Learned estimates of DFT results for known or invented materials.

Compound  Symmetry  Method  Result
uranium tetrafluoride oxide  I4  ML-r²SCAN+rVV10 and r²SCAN  maximum effective transverse piezoelectric coefficient e$_{31}$,f 0.349 C/m²
SnSrCu$_2$Se$_3$S  Cm  ML-r²SCAN  vibrational Helmholtz energy A$_{vib}$ at 100 K 18.9 meV per atom
In$_3$Sr$_2$As  Cm  ML-r²SCAN  universal anisotropy index A^U 0.97
Pt$_2$BaSi$_2$  P4/nmm  ML-r²SCAN  lowest bulk plasmon energy 13.5 eV